Estimates, from a fitted model

For each compound: ML-estimated fundamental gap [eV]; ML-estimated high-frequency dielectric constant
Ag2MnO2, 1.36, 6.5
Ho2HfSe5, 0.81, 9.3
AlC3NO2Cl4.95F0.05 [P-1, no. 2], 4.36, 2.55
Sr2CoSbO6, 2.13, 4.39
In0.0196Sn0.9628Se, 0.85, 17.4
KZrAsO5, 4.75, 3.07
Na2ZrTeO6, 3.64, 3.65
CdLaCu0.9Ag0.1S3, 2.25, 6.9
Li0.8GaCu0.2O2, 3.22, 3.21
Ba2CuO3, 1.35, 5.7
Bi2S2Se, 0.56, 17.4
Cs3Al3Ge7S20, 3.34, 4.50
BaSnN2, 1.74, 5.9
Nd0.2Sm1.8BCoO6, 2.45, 4.28
Ba0.76Sr1.24ScSbO6, 4.01, 3.92
Hg0.4SPb0.6, 1.48, 9.9
Al0.64In0.13Ga0.23P0.03N0.97, 3.99, 4.66
NaInSn0.2Ge0.8S4, 2.90, 4.60
Li2Sr0.2Ca0.8GeO4, 5.81, 3.07
YO0.693Se0.007H1.6, 2.57, 4.99
Sn3ScTe5, 0.26, 26.7
RbPbBr1.5Cl1.5, 2.82, 3.70
InP0.89Sb0.11, 1.09, 10.2
Zn0.7Ca0.3O, 3.79, 3.45
K2LiBi0.7Sb0.3Br6 [Fm-3m, no. 225], 2.38, 3.79
HfCoSb0.95N0.05, 0.89, 15.5
KRbP2Se8, 2.29, 5.2
RbP3Ge2, 1.38, 8.1
Mg2MnCd3Te6, 2.17, 6.4
Eu2MnNiO6, 1.46, 6.3
Li2CuMo2O8, 2.29, 4.13
Ga2SnTe, 0.62, 14.3